Machine-learning estimates, not calculations

- ThN (111) [Fm$\bar{3}$m]/Ta$_2$C (10$\bar{1}$0) [P$\bar{3}$m1] interface: estimated r2SCAN+rVV10 work of separation 4.47 J/m²
- W$_2$C (101) [Pbcn]/Nd$_2$O$_2$Se (0001) [P$\bar{3}$m1] interface: estimated r2SCAN+rVV10 (remark: this method failed a lab check: work of separation) work of separation 2.09 J/m²